Surrogate-model predictions for known or invented materials (not first-principles results)

GdY2SbO7 (space group Cmcm) / ML-DFT-HSE06 / predicted band gap 4.73 eV
K5Ra3Na2Zn4As7 (space group P-1, No. 2) / ML-DFT-HSE06 / predicted band gap 1.19 eV
Cd3MgS4 (space group Pmn21) / ML-DFT-HSE06 / predicted band gap 2.74 eV
Ce6Mn3Se4S8 (space group P21, No. 4) / ML-DFT-HSE06 / predicted band gap 2.21 eV
TiIr15S14H16 (space group P1) / ML-DFT-HSE06 / predicted band gap 0.95 eV
BaMg2N2 (space group P-3m1) / ML-DFT-HSE06 / predicted band gap 2.00 eV
NaDyMo2O8 (space group I-4, No. 82) / ML-DFT-HSE06 (remark: 4f levels left out) / predicted band gap 4.64 eV
K2BaU2O7 (space group I4/mmm) / ML-DFT-HSE06 / predicted band gap 3.79 eV
KBe2(BO3)Cl2 (space group R32, No. 155) / ML-DFT-HSE06 / predicted band gap 7.09 eV
Ba5Pb2SnBr16 (space group Cm) / ML-HSEsol / predicted band gap 3.42 eV
NaPt3O6 (space group Cmmm) / ML-DFT-HSE06 / predicted band gap 0.12 eV
Ba3CaMg4Sn4 (space group C2/c) / ML-DFT-HSE06 / predicted band gap 0.03 eV
RaLa2PtO5 (space group P4/mbm) / ML-DFT-HSE06 / predicted band gap 3.77 eV
La4SiNi2SnS12 (space group P21/c) / ML-DFT-HSE06 / predicted band gap 2.40 eV
Sn(NO3)4 (space group P21/c) / ML-DFT-HSE06 / predicted band gap 4.98 eV
Li9ScIn2S9 (space group R-3, No. 148) / ML-DFT-HSE06 / predicted band gap 3.64 eV
Ge3B2As6 (space group I-43m, No. 217) / ML-DFT-HSE06 / predicted band gap 0.81 eV
K2Ti2O5 (space group Pbam, No. 55) / ML-DFT-HSE06 / predicted band gap 4.22 eV
RuBeCSe (space group P1, No. 1) / ML-DFT-HSE06 / predicted band gap 0.52 eV
Li2CaSiSe4 (space group P1) / ML-HSE06+D3 / predicted band gap 3.19 eV
Ra2Cd(BO3)2 (space group C2/m) / ML-DFT-HSE06 / predicted band gap 4.66 eV
Ba3Sr2Cu12Ni8O25 (space group P2/m, No. 10) / an ML model of an optimally tuned hybrid with spin-orbit coupling / predicted band gap 2.36 eV
Ca5Ti2N6 (space group P-1, No. 2) / ML-DFT-HSE06 / predicted band gap 2.96 eV
C8H16N6S2 (space group C2/c) / ML-DFT-HSE06 / predicted band gap 4.52 eV